Within ML-r2SCAN, rhombohedral Ca3 Li1 O6 W1 (R-3c, no. 167) (300 K) is found to have a phonon thermal conductivity κph in grains of size 100 nm of 2.08 W/mK. trigonal Ba1 Ca2 P2 (P-3m1, no. 164) (300 K) was studied in ML-r²SCAN+rVV10, where its phonon thermal conductivity κph in grains of size 100 nm equals 2.56 W/mK. trigonal Ra2 Se3 Sr1 (P-3m1, no. 164) (300 K) was studied in ML-r²SCAN+rVV10, where its phonon thermal conductivity κph in grains of size 100 nm equals 2.79 W/mK. Within ML-r²SCAN+rVV10, monoclinic O3 Se2 Sr6 Te1 (C2/m, no. 12) (300 K) is found to have a phonon thermal conductivity κph in grains of size 100 nm of 2.07 W/mK. Within ML-r2SCAN, triclinic Al16 As2 B3 Mg6 P29 Si6 (P1, no. 1) (300 K) is found to have a phonon thermal conductivity κph in grains of size 100 nm of 8.9 W/mK. Within ML-r²SCAN+rVV10, rhombohedral Hg3 Sr5 Te8 (R-3m, no. 166) (300 K) is found to have a phonon thermal conductivity κph in grains of size 100 nm of 0.54 W/mK. Within ML-r2SCAN, HMn2O2(PO4)2 (Pm) (at 300 K) is found to have a phonon thermal conductivity κph in grains of size 100 nm of 4.6 W/mK. Within ML-r²SCAN+U, SrAlCuPtO5 (P-1) (at 300 K) is found to have a phonon thermal conductivity κph in grains of size 100 nm of 4.5 W/mK. Within ML-r²SCAN+rVV10, orthorhombic Ga1 K2 Na1 P2 (Ibam, no. 72) (300 K) is found to have a phonon thermal conductivity κph in grains of size 100 nm of 1.94 W/mK. Cs2Pr2Hg2Se3S3 (Cmcm) (at 300 K) was studied in ML-r²SCAN+rVV10, where its phonon thermal conductivity κph in grains of size 100 nm equals 0.64 W/mK. monoclinic Bi2 Cd1 O6 Sn1 (P2_1/c, no. 14) (300 K) was studied in ML-r²SCAN+U, where its phonon thermal conductivity κph in grains of size 100 nm equals 1.55 W/mK. triclinic Bi4 O11 V2 (P-1, no. 2) (300 K) was studied in ML-r2SCAN, where its phonon thermal conductivity κph in grains of size 100 nm equals 0.96 W/mK.